Predictions of a model fitted to DFT for materials that may not exist (not calculations):

KBaMnO4 [Pnma] by ML-r2SCAN+U+rVV10 -> shear elastic modulus 26.7 GPa
GaNi3 [Pmmm] by ML-r²SCAN -> bulk modulus K 202 GPa
CoSi contact to ZnTe(001) by ML-r²SCAN -> interfacial energy 1.93 J m⁻²
amorphous Si0.7Ga0.3O1.13N0.48 on Si by ML-r2SCAN with hybrid band edges (remark: a learned potential made the glass; this method failed a lab check) -> conduction-edge offset (insulator relative to the semiconductor) 1.45 eV
La3TaO7 [P-1] by ML-r²SCAN -> heat of formation -3.66 eV/atom
V3Ir contact to AlGaN2(10-10) by ML-r2SCAN with HSE06 band edges (remark: this method failed a lab check) -> barrier height ΦBn 1.63 eV
largely disordered BaW gate electrode on amorphous HfO2 by ML-r²SCAN (remark: a learned potential made the glass) -> work of separation with slabs frozen at the interface geometry 2.68 J m⁻²
CaZnCu8O6 [P-4] by ML-r2SCAN and HSE06 -> high-frequency dielectric constant 5.36
PrSiB3 [Cmmm] by ML-r²SCAN -> unscreened plasma frequency 3.87 eV
cubic double perovskite Sr2ZnWO6 (110) surface by ML-r²SCAN -> surface energy σ 1.05 J m⁻²
amorphous Al64Ge26Ga10 oxide by ML-r2SCAN+rVV10 (remark: a learned potential made the glass) -> formation energy relative to the pure elements -2.66 eV/atom
NaZnGaF6 [P-31c] by ML-r²SCAN -> heat of formation -2.86 eV/atom
ordered Ba0.5Sr1.5Sn (110) surface [Pmc2_1] by ML-RPBE -> DFT (RPBE) adsorption energy for O* -1.60 eV
CaMgSi2O6 [C2/c], Al on Si's site by ML-HSE06 (remark: further charges may be stable) -> E(+/0) - E_VBM 0.46 eV
LaCo2Ga5 [P4/mmm] by ML-r²SCAN -> unscreened plasma frequency 3.36 eV
rhombohedral RbErS2(10-11)/Nb3N5(110) [Cmcm] by ML-r2SCAN+rVV10 with HSE06 band edges (remark: 4f levels left out) -> valence band offset of the film with respect to the substrate 0.01 eV
LiYMo2O8 [I-4] by ML-r²SCAN -> bulk modulus K 93 GPa
ordered YTe0.2Se0.8 [R-3m] by ML-r2SCAN+rVV10 -> unscreened plasma frequency 4.51 eV
TiVC2 (110) surface [P4/mmm] by ML-r²SCAN -> vacuum work function 4.06 eV
Li4Cd3Cu2Sn3Se12 (010) surface [P1] by ML-r2SCAN+rVV10 -> surface energy σ 0.48 J m⁻²
ScB3O6 [P6_3/mmc] by ML-HSE06 (remark: without LO-TO splitting) -> highest-frequency Γ mode without LO–TO splitting 1554 cm^-1
I4/m Ga2Te5(101) on P3221 SiO2(10-11), fit 2 by ML-r2SCAN+rVV10 with HSE06 band edges -> valence band offset of the film with respect to the substrate 3.76 eV
largely disordered GaY gate electrode on amorphous Al2O3, interfacial oxygen 7 nm⁻² by ML-r²SCAN (remark: a learned potential made the glass) -> work of separation with slabs frozen at the interface geometry 2.99 J m⁻²
TiNi contact to InP(001) by ML-r2SCAN with HSE06 band edges (remark: this method failed a lab check) -> barrier height ΦBn 0.26 eV
Ca2Y2O5 [R-3m] by ML-r²SCAN -> static k value 16.9
cubic SrSe(100)/tetragonal Cu2ZnGeSe4(001) by ML-r2SCAN+rVV10 with HSE06 band edges -> valence band offset of the film with respect to the substrate -0.77 eV
amorphous silicon magnesium boron oxide (Si0.73Mg0.17B0.1O1.78) by ML-r2SCAN+rVV10 (remark: a learned potential made the glass) -> tensile modulus 66 GPa
Ca2ZnAsN [P2_1/m] by ML-r2SCAN+rVV10 (remark: without LO-TO splitting) -> highest-frequency Γ mode without LO–TO splitting 635 cm^-1
Mg2Sn3S8 (001) surface [C2/m], from the bulk band edges by ML-HSE06 -> ionization potential (IP) 7.01 eV
amorphous SiO2/HfO2 with an oxide layer of 75% C and 25% In by ML-r²SCAN (remark: a learned potential made the glass; this method failed a lab check; the HfO2 is largely crystalline) -> ΔVt -0.441 V
Si5H12C5NO4 [Pnma] by ML-r2SCAN+rVV10 -> electron effective mass 1.21 m0
BaPb4Se5 [Immm] by ML-r2SCAN+rVV10 -> electron effective mass 0.234 m0